{"compound": "β-AlGaO3/β-In0.25Ga1.75O3 on β-Al0.75In0.25GaO3(010)", "method": "an ML model of a dielectric-dependent hybrid+SOC", "remark": "this method failed a lab check", "hole barrier from the first layer into the second [eV]": 0.02}
{"compound": "Mn4FeGe", "space_group": "#65", "system": "(1 5 1) face", "method": "ML-RPBE", "adsorption energy of Cl by RPBE [eV]": -1.54}
{"compound": "amorphous Sb92Ta8 oxynitride with 29% N", "method": "ML-DFT (r2SCAN)", "remark": "a learned potential made the glass", "estimated gap with tail states [eV]": 2.02}
{"compound": "Na2PuSe2S", "space_group": "#12", "method": "ML-DFT (r2SCAN)", "formation energy [eV/atom]": -1.59}
{"compound": "P2_13 RuSi (110)/P-3m1 ZrS2 (0001) interface", "method": "ML-r2SCAN+rVV10 with HSE06 band edges", "valence offset (film less substrate) [eV]": 1.08}
{"compound": "Nb2AlC on AlAs(110)", "method": "ML-r2SCAN with HSE06 band edges", "remark": "this method failed a lab check", "electron barrier [eV]": 0.54}
{"compound": "Li6MoN4", "space_group": "#137", "method": "ML-DFT (r2SCAN)", "static dielectric constant": 9.9}
{"compound": "RaLaMgGaO6", "space_group": "#82", "method": "ML-DFT (r2SCAN)", "electron effective mass [m_e]": 1.64}
{"compound": "hafnium germanate", "space_group": "#65", "method": "ML-DFT (r2SCAN)", "electron effective mass [m_e]": 0.37}
{"compound": "a-Al0.42B0.31Si0.23Ti0.04O1.149N0.324", "method": "ML-r2SCAN+rVV10", "remark": "a learned potential made the glass", "density [g/cm³]": 2.68}
{"compound": "amorphous Fe72Ni18P10", "method": "ML-DFT (r2SCAN)", "remark": "a learned potential made the glass", "density [g/cm³]": 7.59}
{"compound": "β-In0.25Ga1.75O3/β-Al0.5In0.5GaO3 on β-AlIn0.5Ga0.5O3(010)", "method": "an ML model of a dielectric-dependent hybrid+SOC", "remark": "this method failed a lab check", "hole barrier from the first layer into the second [eV]": -0.22}
{"compound": "ScTi2Ga4", "space_group": "I4/mmm", "method": "ML-DFT (r2SCAN)", "plasma frequency [eV]": 3.24}
{"compound": "MgCdTe2", "space_group": "#122", "method": "ML-DFT (r2SCAN)", "electronic permittivity by r2SCAN": 5.98}
{"compound": "Cs2LaNpS4", "space_group": "#164", "system": "(10-10) face", "method": "ML-DFT (r2SCAN)", "surface energy [J/m2]": 0.51}
{"compound": "a-Ta11Si64Te25", "method": "ML-r2SCAN+rVV10", "remark": "a learned potential made the glass", "Young's modulus [GPa]": 59}